{"formula": "interface between aluminum and InGaP2(001)", "xc": "ML-DFT (r2SCAN)", "interface energy [J/m²]": 0.35}
{"formula": "ferric niobate(001) surface", "sg": "P2_1/m, No. 11", "xc": "ML-r2SCAN+U", "ionization potential [eV]": 7.28}
{"formula": "Al3LaTe6", "sg": "P2/c, No. 13", "xc": "ML-r2SCAN+rVV10", "hole mass [m_e]": 0.77}
{"formula": "CaBe2Ba3O6", "sg": "C2/m, No. 12", "xc": "ML-DFT (r2SCAN)", "bulk modulus [GPa]": 85}